Neural-network predictions for real and hypothetical materials (not simulated directly):

| Compound | Symmetry | System | Functional | Remark | Result |
|---|---|---|---|---|---|
| Sc₂CoGe₂(0 1 0) surface | C2/m | - | an ML model of the study of adsorption in HSE06 (starting from r2SCAN's structures) | - | HSE06-calculated oxygen adsorption energy ΔE_O -2.38 eV |
| La₁₅Al₃Ni₈Ru₉ | Cmcm | Ru vacancy hopping, path: the easiest | ML-r2SCAN on a learned potential's paths | - | migration energy barrier 1.81 eV |
| Ga₂Mo₄Pd₂AuO₁₈ | P3̄m1 | - | ML-r2SCAN meta-GGA | - | elastic shear modulus 23.2 GPa |
| Ti₂Cu₆AgAu | P4/mmm | - | ML-r2SCAN meta-GGA | - | compression modulus 151 GPa |
| Mg₄Ir₁₁Al(1 0 0) surface | I4/mmm | - | ML-r2SCAN meta-GGA | - | surface energy 2.10 J/m2 |
| CdAl₂O(BO₃)₂ | R32 | - | ML-r2SCAN meta-GGA | - | electron band mass 0.56 m_e |
| RbCd₈Co₄Ag₃F₃₂ | P2₁ | - | ML-r2SCAN+U | without LO-TO splitting | highest phonon wavenumber at q = 0 (without LO–TO splitting) 540 cm⁻¹ |
| amorphous Zr42Sc38Ga20 oxide | - | - | ML-r2SCAN+rVV10 | a learned potential made the glass | formation energy -3.42 eV/atom |
| BaHgHf₂(BO₃)₄ | R32 | - | ML-r2SCAN meta-GGA | - | predicted VBM–CBM gap 3.01 eV |
| InAs/MgSe₀.₈₁₂₅Te₀.₁₈₇₅ heterojunction, coherently strained to (001)-oriented InAs | - | - | ML-HSE06+SOC | this method failed a lab check | conduction band step from the first layer to the second layer 1.39 eV |
| double perovskite strontium magnesium molybdate(0 1 0) surface | P2₁/c | - | ML-r2SCAN+U | - | ionization potential (IP) 6.09 eV |
| CoRhSe₃ | Pna2₁ | - | ML-r2SCAN meta-GGA | - | heat of formation -0.39 eV/atom |
| PKU-5 (Al4B6O15) | - | Ti on Al's site | ML-HSE06 hybrid DFT | further charges may be stable | trap level E_t − E_v (-/0) 6.06 eV |
| c-BN(001)–MoNi₃ interface | - | - | ML-r2SCAN meta-GGA | - | areal energy density of the interface 4.19 J/m2 |
| Ni₁₆Ti₇TeO₃₂ | P222₁ | - | ML-r2SCAN+U | - | compression modulus 178 GPa |
| non-crystalline Ti₀.₆₃Nb₀.₃₁Ta₀.₀₆O₂.₁₈₅ | - | - | ML-r2SCAN+rVV10 | a learned potential made the glass | tensile modulus 102 GPa |
| Ce₂N₂Se | P3̄m1 | - | ML-r2SCAN meta-GGA | - | static dielectric constant 32.3 |
| Cd₂Rh₄AlGe | P4/mmm | - | ML-r2SCAN meta-GGA | - | compression modulus 184 GPa |
| c-BN(001)–PdCu₃ interface | - | - | ML-r2SCAN with HSE06 band edges | this method failed a lab check | electron injection barrier 3.55 eV |
| AlAs(001)–LuSi interface | - | - | ML-r2SCAN with HSE06 band edges | this method failed a lab check | electron injection barrier 0.57 eV |
| Pm₂OS₂ | P2₁/c | O self-interstitial, growth conditions most conducive to defect formation | ML-r2SCAN with HSE06 band edges | further charges may be stable | formation energy with the Fermi level at midgap 1.58 eV |
| Ga₂Hf₂O₇ | Fd3̄m | Ga vacancy hopping, ion charge: 3, path: the easiest | ML-HSE06 on a learned potential's paths | - | migration energy barrier 1.52 eV |
| In₀.₈₁₂₅Ga₀.₁₈₇₅As/In₀.₃₇₅Al₀.₁₈₇₅Ga₀.₄₃₇₅Sb heterojunction, coherently strained to (001)-oriented In₀.₇₅Ga₀.₂₅Sb | - | - | ML-HSE06+SOC | this method failed a lab check | valence band step from the second layer to the first layer -0.19 eV |
| Na4MoO5 | P-1 | - | ML-HSE06 hybrid DFT | - | high-frequency dielectric constant 3.16 |
| Ba₂NiF₆(1 0 3) surface | I4/mmm | from the bulk band edges | ML-HSE06 hybrid DFT | - | ionization potential (IP) 8.19 eV |
| non-crystalline Y₀.₆₁Ta₀.₃₉O₁.₈₉ | - | - | ML-r2SCAN with HSE06's shift | a learned potential made the glass; this method failed a lab check | predicted band gap energy by the Tauc method 5.04 eV |
| Sr₂Mg₂CuAs₃(0001) surface | P6₃/mmc | - | ML-r2SCAN+rVV10 | - | ionization potential (IP) 3.21 eV |
| non-crystalline Ge₀.₃₁Sb₀.₂₃Te₀.₁₂Se₀.₃₄ | - | - | ML-r2SCAN with HSE06's shift | a learned potential made the glass; this method failed a lab check | predicted band gap energy by the Tauc method 0.61 eV |
| Pd₄Au₃(101̄4) surface | R3̄m | - | ML-r2SCAN meta-GGA | - | WF 5.18 eV |
| ZrUGe₃(1 0 2) surface | Pmma | - | ML-GGA-PBEsol | - | surface energy 1.47 J/m2 |
| niobium oxide dibromide | C2 | substitutional P on the O site | ML-r2SCAN with HSE06 band edges | further charges may be stable | trap level E_t − E_v (0/+) 0.80 eV |
| Li₂Ca₂MgC₄ | R3m | - | ML-r2SCAN meta-GGA | - | Drude plasma energy ħΩ_p 3.17 eV |